Output of a DFT surrogate for possibly hypothetical materials (not simulated directly):

1. film of bismuth(0001) on BaO-ended barium stannate (001) (cubic perovskite type): ML-r2SCAN+rVV10 with HSE06 band edges barrier height ΦBn 0.43 eV
2. Mg(0001) on BN(110) (zinc blende structure): ML-r2SCAN+rVV10 with HSE06 band edges barrier height ΦBn 2.32 eV
3. Hf(0001) on TiO2-ended SrTiO3(001) (cubic perovskite structure): ML-r2SCAN+rVV10 with HSE06 band edges barrier height ΦBn -0.01 eV
4. film of bismuth(0001) on yttrium fluoride (010) (β-YF3 type): ML-r2SCAN+rVV10 with HSE06 band edges barrier height ΦBn 3.72 eV
5. film of copper(001) on lithium oxide (111) (antifluorite type): ML-r2SCAN+rVV10 with HSE06 band edges barrier height ΦBn 4.61 eV
6. Ti(0001) on Sc2Si2O7(110) (thortveitite structure): ML-r2SCAN+rVV10 with HSE06 band edges barrier height ΦBn 1.41 eV
7. film of hafnium(0001) on titanium dioxide (110) (rutile structure): ML-r2SCAN+rVV10 with HSE06 band edges barrier height ΦBn 0.25 eV
8. film of zinc(0001) on magnesium aluminate (001) (spinel type): ML-r2SCAN+rVV10 with HSE06 band edges barrier height ΦBn 3.15 eV
9. TiAl(101) on In2O3(0001) (corundum structure): ML-r2SCAN+rVV10 with HSE06 band edges barrier height ΦBn -0.74 eV
10. film of cobalt(0001) on strontium fluoride (111) (fluorite type): ML-r2SCAN+rVV10 with HSE06 band edges barrier height ΦBn 3.45 eV
11. Fe(110) on AlN(10−10) (wurtzite structure): ML-r2SCAN+rVV10 with HSE06 band edges barrier height ΦBn 2.87 eV
12. V(110) on ZnTiO3(0001) (ilmenite structure): ML-r2SCAN+rVV10 with HSE06 band edges barrier height ΦBn 0.71 eV